Machine-learning estimates, not calculations

compound  theory  remark  result
F-43m CdS(111)B on P-62m CaAgAs(10-10)  ML-estimated r²SCAN+rVV10  -  work of interfacial separation 1.38 J/m2
Pnma MoGe<sub>2</sub>(101) on P-62m TaN(10-11)  ML-estimated r²SCAN+rVV10  -  work of interfacial separation 2.78 J/m2
Pmmn CuTe(001) on Pnma Ca<sub>2</sub>Si(001)  ML-estimated r²SCAN+rVV10  this method failed a lab check: work of separation  work of interfacial separation 0.85 J/m2
Fm-3m ScSb(100) on Fm-3m InTe(100)  ML-estimated r²SCAN+rVV10  -  work of interfacial separation 0.56 J/m2
Fd-3m HfMo<sub>2</sub>(110) on P-31m Ta<sub>2</sub>N(10-10)  ML-estimated r²SCAN+rVV10  -  work of interfacial separation 4.6 J/m2
P4/mmm NbRu(111) on Pmmn Cu<sub>3</sub>Sn(100)  ML-estimated r²SCAN+rVV10  -  work of interfacial separation 3.6 J/m2
Fm-3m Ag(111) on Pm-3m AuZn(111)  ML-estimated r²SCAN+rVV10  -  work of interfacial separation 2.07 J/m2
P6<sub>3</sub>/mmc Hf(0001) on Cmme Pb<sub>2</sub>OClF(001)  ML-estimated r²SCAN+rVV10  this method failed a lab check: work of separation  work of interfacial separation 2.04 J/m2
Pa-3 PdAs2(110) on Pm-3m YPt3(110)  ML-estimated r²SCAN+rVV10  -  work of interfacial separation 3.32 J/m2
Re(0001) in contact with TaN(110) (rock salt type)  ML-estimated r²SCAN+rVV10  this method has passed no lab check, and failed one on pairs that react  work of separation (WoS) 4.84 J/m2
P63/mmc Ru2B3(10-11) on P63/mmc Ti2GaN(10-11)  ML-estimated r²SCAN+rVV10  -  work of interfacial separation 4.67 J/m2
P-6m2 MoP(10-11) on P6/mmm YbSi2(11-20)  ML-estimated r²SCAN+rVV10  -  work of interfacial separation 2.73 J/m2
Fm-3m Cu(100) on I-42d MgSiAs<sub>2</sub>(001)  ML-estimated r²SCAN+rVV10  this method failed a lab check: work of separation  work of interfacial separation 2.07 J/m2
Pm-3m YZn(111) on R-3 MnTiO<sub>3</sub>(0001)  ML-estimated r²SCAN+rVV10  this method failed a lab check: work of separation  work of interfacial separation 2.88 J/m2
Pm-3m HfIr<sub>3</sub>(100) on Fm-3m PbSe(100)  ML-estimated r²SCAN+rVV10  this method failed a lab check: work of separation  work of interfacial separation 2.46 J/m2
Fm-3m LuS(100) on Fm-3m TiN(100)  ML-estimated r²SCAN+rVV10  -  work of interfacial separation 1.05 J/m2
Fm-3m TaC(100) on P6<sub>3</sub>/mmc BaAgSb(0001)  ML-estimated r²SCAN+rVV10  this method failed a lab check: work of separation  work of interfacial separation 0.57 J/m2
I4/mcm Nb<sub>5</sub>Si<sub>3</sub>(100) on I-42d CuBS<sub>2</sub>(101)  ML-estimated r²SCAN+rVV10  this method failed a lab check: work of separation  work of interfacial separation 2.99 J/m2
Pbca HfO2(010) on R-3 CaSnO3(01-12)  ML-estimated r²SCAN+rVV10  -  work of interfacial separation 1.8 J/m2
I41/a SrMoO4(001) on Pna21 CdP2(110)  ML-estimated r²SCAN+rVV10  -  work of interfacial separation 0.61 J/m2
Au(001) in contact with orthorhombic perovskite-structured YAlO<sub>3</sub>(100)  ML-estimated r²SCAN+rVV10  this method failed a lab check: a work of adhesion's change between two substrates  work of separation (WoS) 1.01 J/m2
Fm-3m Pt(111) on Cmc2<sub>1</sub> Mg<sub>2</sub>PN<sub>3</sub>(100)  ML-estimated r²SCAN+rVV10  this method failed a lab check: work of separation  work of interfacial separation 1.93 J/m2
Fm-3m NiSi<sub>2</sub>(111) on P3<sub>1</sub>12 V<sub>6</sub>C<sub>5</sub>(0001)  ML-estimated r²SCAN+rVV10  -  work of interfacial separation 3.27 J/m2
P21212 Pd7Se4(010) on P-3m1 ZrTe2(0001)  ML-estimated r²SCAN+rVV10  -  work of interfacial separation 0.97 J/m2
Pm-3m TiTc(110) on P6/mmm BaAg5(10-10)  ML-estimated r²SCAN+rVV10  -  work of interfacial separation 2.4 J/m2
I-42m V3S(101) on P63mc BeO(10-10)  ML-estimated r²SCAN+rVV10  this method failed a lab check: work of separation  work of interfacial separation 1.02 J/m2
I4/mcm Zr2Ni(110) on P4/mbm Nb3B2(111)  ML-estimated r²SCAN+rVV10  -  work of interfacial separation 4.64 J/m2
Fm-3m NdS(100) on Fm-3m Ag(110)  ML-estimated r²SCAN+rVV10  -  work of interfacial separation 1.32 J/m2
I4/mmm SrGa<sub>4</sub>(101) on R-3m As(0001)  ML-estimated r²SCAN+rVV10  -  work of interfacial separation 0.75 J/m2
Im-3m Na(110) on P2/c InTaO<sub>4</sub>(110)  ML-estimated r²SCAN+rVV10  this method failed a lab check: work of separation  work of interfacial separation 2.13 J/m2
Cmcm CaAg(010) on R-3m RbSmS2(0001)  ML-estimated r²SCAN+rVV10  this method failed a lab check: work of separation  work of interfacial separation 0.3 J/m2
Fm-3m CsF(100) on P42/mnm GeO2(110)  ML-estimated r²SCAN+rVV10  -  work of interfacial separation 0.46 J/m2